formula	theory	work of adhesion W_adh for rigid separation [J/m²]
1L-TiS3 in contact with osmium(10-10)	ML-r²SCAN+rVV10	4.13
1L-PtTe2 in contact with lead(111)	ML-r²SCAN+rVV10	0.53
1L-GaS in contact with zirconium silicon sulfide	ML-r²SCAN+rVV10	0.26
1L-MoSe2 in contact with platinum(111)	ML-r²SCAN+rVV10	1.09
1L-arsenene in contact with silver(111)	ML-r²SCAN+rVV10	0.83
monolayer ZrNCl on Ir(110)	ML-r²SCAN+rVV10	0.64
1L-TiS3 in contact with rhenium(10-10)	ML-r²SCAN+rVV10	5.09
1L-WSSe (S side down) in contact with copper(110)	ML-r²SCAN+rVV10	1.00
monolayer GeSe on Pd(111)	ML-r²SCAN+rVV10	2.26
1L-h-BN in contact with arsenic(01-12)	ML-r²SCAN+rVV10	0.29
1L-InSe in contact with nickel disilicide (110)	ML-r²SCAN+rVV10	0.33
1L-MoSe2 in contact with niobium diselenide	ML-r²SCAN+rVV10	0.32
monolayer PdSe2 on Mo(111)	ML-r²SCAN+rVV10	5.21
1L-SnO in contact with rhodium(111)	ML-r²SCAN+rVV10	2.33
1L-ZrS3 in contact with lead(110)	ML-r²SCAN+rVV10	0.41
monolayer SnO on Pd(100)	ML-r²SCAN+rVV10	2.52
1L-SnSe2 in contact with tin(100)	ML-r²SCAN+rVV10	0.70
1L-GeS in contact with zirconium silicon sulfide	ML-r²SCAN+rVV10	0.32
1L-MoSe2 in contact with nickel disilicide (111)	ML-r²SCAN+rVV10	0.39
1L-BiOI in contact with Ti3C2Cl2	ML-r²SCAN+rVV10	0.22
1L-PdS2 in contact with nickel(111)	ML-r²SCAN+rVV10	2.01
1L-PdS2 in contact with nickel disilicide (111)	ML-r²SCAN+rVV10	1.06
1L-ZrSe2 in contact with tantalum diselenide	ML-r²SCAN+rVV10	0.26
1L-Sb2Te3 in contact with molybdenum disilicide (110)	ML-r²SCAN+rVV10	1.23
monolayer MoSSe (S side down) on HfSiS	ML-r²SCAN+rVV10	0.30
1L-GaTe in contact with tantalum nitride (110)	ML-r²SCAN+rVV10	1.56
1L-InSe in contact with zirconium silicon sulfide	ML-r²SCAN+rVV10	0.30
monolayer GaS on Mo(111)	ML-r²SCAN+rVV10	2.59
1L-PtTe2 in contact with Ti2CCl2	ML-r²SCAN+rVV10	0.22
monolayer h-BN on HfN(100)	ML-r²SCAN+rVV10	0.54
1L-SnS in contact with hafnium(10-10)	ML-r²SCAN+rVV10	4.67
1L-SnSe in contact with niobium diselenide	ML-r²SCAN+rVV10	0.44